amorphous Si91B6Hf3 oxide; ML-r²SCAN+rVV10 (remark: a learned potential made the glass); elastic modulus (E): 64 GPa
phosphorene monolayer/Sb(0001) interface; ML-r²SCAN+rVV10 with HSE06 band edges (remark: this method failed a lab check); n-SBH: 0.54 eV
Al2Si4Ti3 (Amm2, No. 38), (011) facet; an ML model of the study of adsorption in HSE06+D4 (starting from r²SCAN's structures); HSE06-D4 Ead of H: -0.67 eV
Na5O10P3 (C2/c, No. 15); ML-r²SCAN+rVV10; modulus of elasticity in shear: 27.0 GPa
La2Se4Sr (Pnma, No. 62), As substituting for Se, optimal growth conditions for forming the defect; ML-r²SCAN with HSE06 band edges (remark: further charges may be stable); formation energy for EF in the middle of the band gap: 1.05 eV
amorphous Ta0.8Nd0.2O2.3 on Si; ML-r²SCAN with hybrid band edges (remark: a learned potential made the glass; this method failed a lab check; 4f levels left out); conduction-band offset ΔEc (Ta0.8Nd0.2O2.3 relative to Si): 0.87 eV
amorphous Ge15P11Te66S8; ML-r2SCAN meta-GGA (remark: a learned potential made the glass); εs: 26.0
K2LiO7W (C2, No. 5), (11-1) facet; ML-r²SCAN+U; IP: 4.73 eV